Estimated by a model fitted to DFT

We ran surrogate r²SCAN+rVV10 on P6/mmm YCu5(0001) on P3121 AlPO4(0001) (remark: this method failed a lab check: work of separation) and found that its W_sep is 1.99 J m⁻². When a tetragonal SnO2 (100)/tetragonal LaOF (100) stack is calculated with surrogate r²SCAN+rVV10, the W_sep is 0.84 J m⁻². We ran surrogate r²SCAN+rVV10 on I41/amd Mo2N(001) on Fm-3m Au(110) and found that its W_sep is 2.82 J m⁻². When a cubic DyH2 (111)/rhombohedral Tl2O (0001) stack is calculated with surrogate r²SCAN+rVV10 (remark: this method failed a lab check: work of separation), the W_sep is 0.84 J m⁻². When a tetragonal Zr5Te4 (110)/hexagonal CaP (10-10) stack is calculated with surrogate r²SCAN+rVV10 (remark: this method failed a lab check: work of separation), the W_sep is 1.58 J m⁻². When Pnma MoGe2(001) on P63/m Ti3Se4(10-10) is calculated with surrogate r²SCAN+rVV10, the W_sep is 1.76 J m⁻². We ran surrogate r²SCAN+rVV10 on a rock-salt NiO (100)/hexagonal YCuO2 (11-20) stack and found that its W_sep is 1.38 J m⁻². We ran surrogate r²SCAN+rVV10 on a hexagonal Ti5Si3 (10-10)/trigonal Ag2F (01-11) stack and found that its W_sep is 3.42 J m⁻².